Neural-network predictions (not simulated directly)

Q: What does ML-r2SCAN+U and HSE06 give for SrZnSi2O6 [C2/c]?
A: The combined IR intensity of all vibrational modes is 6919 km/mol.

Q: What does ML-r2SCAN+U+rVV10 and HSE06 give for CrHfSbO6 [P-31c]?
A: The combined IR intensity of all vibrational modes is 8451 km/mol.

Q: What does ML-r2SCAN give for Mg12Be3SbWO20 [I4/m]?
A: The combined IR intensity of all vibrational modes is 23981 km/mol.

Q: What does ML-r2SCAN+rVV10 and r2SCAN give for Mg2Sc2Se3S2 [P-3m1]?
A: The combined IR intensity of all vibrational modes is 5103 km/mol.

Task: estimate the ML-r2SCAN result for thortveitite-type Cd2V2O7.
Answer: combined IR intensity of all vibrational modes 11454 km/mol

Task: estimate the ML-r2SCAN result for AuGaZrO4 (gold gallium zirconium oxide) [P31m].
Answer: combined IR intensity of all vibrational modes 6343 km/mol

Q: What does ML-r2SCAN give for K4Al3Si3O12Cl [P-43n]?
A: The combined IR intensity of all vibrational modes is 13473 km/mol.

Q: What does ML-r2SCAN+U and HSE06 give for SrV3O8 (strontium vanadium oxide) [P-1]?
A: The combined IR intensity of all vibrational modes is 15425 km/mol.

Task: estimate the ML-r2SCAN+rVV10 and HSE06 result for C2H8Br3CdN [P21/c].
Answer: combined IR intensity of all vibrational modes 4865 km/mol

Q: What does ML-r2SCAN give for YCuS2 (yttrium copper sulfide) [Pnma]?
A: The combined IR intensity of all vibrational modes is 1742 km/mol.

Task: estimate the ML-r2SCAN result for Tl3AsO4 [P63].
Answer: combined IR intensity of all vibrational modes 4354 km/mol

Q: What does ML-r2SCAN give for HfBeAsN [Fmmm]?
A: The combined IR intensity of all vibrational modes is 5269 km/mol.

Task: estimate the ML-r2SCAN+U and PBEsol+U result for V7Pb2O17 (vanadium lead oxide) [P2/c].
Answer: combined IR intensity of all vibrational modes 26777 km/mol

Q: What does ML-r2SCAN+rVV10 and r2SCAN give for HgPt35S36 [Pmmm]?
A: The combined IR intensity of all vibrational modes is 1302 km/mol.

Q: What does ML-r2SCAN give for RhPtSbO6 [Amm2]?
A: The combined IR intensity of all vibrational modes is 5908 km/mol.

Q: What does ML-r2SCAN+U and HSE06 give for BaCoCrO6 (barium cobalt chromium oxide) [P312]?
A: The combined IR intensity of all vibrational modes is 8739 km/mol.

Task: estimate the ML-r2SCAN result for NaLiB2N2H10 [P-1].
Answer: combined IR intensity of all vibrational modes 5263 km/mol

Task: estimate the ML-r2SCAN result for DyMoO4Br [C2/m].
Answer: combined IR intensity of all vibrational modes 5153 km/mol

Task: estimate the ML-r2SCAN result for GaSn15O32 (gallium tin oxide) [Fmmm].
Answer: combined IR intensity of all vibrational modes 24676 km/mol

Task: estimate the ML-r2SCAN result for Ag2HgSiO2S2 [Fmm2].
Answer: combined IR intensity of all vibrational modes 4657 km/mol

Q: What does ML-r2SCAN+U+rVV10 and HSE06 give for Fe2MoWS8Cl2 [P-1]?
A: The combined IR intensity of all vibrational modes is 2318 km/mol.

Task: estimate the ML-r2SCAN result for Cd2As3P [C2].
Answer: combined IR intensity of all vibrational modes 780 km/mol

Task: estimate the ML-r2SCAN+U and HSE06 result for Ni3Tl4P6O24 [P1].
Answer: combined IR intensity of all vibrational modes 25017 km/mol

Task: estimate the ML-r2SCAN+U and HSE06 result for ZnSn2VO6 (zinc tin vanadium oxide) [P1].
Answer: combined IR intensity of all vibrational modes 8377 km/mol

Task: estimate the ML-r2SCAN result for ZnTaF6 (zinc tantalum fluoride) [P1].
Answer: combined IR intensity of all vibrational modes 2478 km/mol

Task: estimate the ML-r2SCAN+U and HSE06 result for Li2TlCrF8 (lithium thallium chromium fluoride) [P-4].
Answer: combined IR intensity of all vibrational modes 3555 km/mol

Q: What does ML-r2SCAN give for ScAgSn6TeS7 [Pm]?
A: The combined IR intensity of all vibrational modes is 9539 km/mol.

Q: What does ML-r2SCAN give for Sr2HfZrSe2S4 [P21/c]?
A: The combined IR intensity of all vibrational modes is 7391 km/mol.

Q: What does ML-r2SCAN give for Ta3Cd3SbO12F2 [Cmmm]?
A: The combined IR intensity of all vibrational modes is 25506 km/mol.

Q: What does ML-r2SCAN+U and HSE06 give for CrNbP2S6 [P-1]?
A: The combined IR intensity of all vibrational modes is 2924 km/mol.

Q: What does ML-r2SCAN and HSE06 give for Tm6AgH5S3O12 [P2/m]?
A: The combined IR intensity of all vibrational modes is 18459 km/mol.

Q: What does ML-r2SCAN+rVV10 and r2SCAN give for LaYSe3 [Cmcm]?
A: The combined IR intensity of all vibrational modes is 1770 km/mol.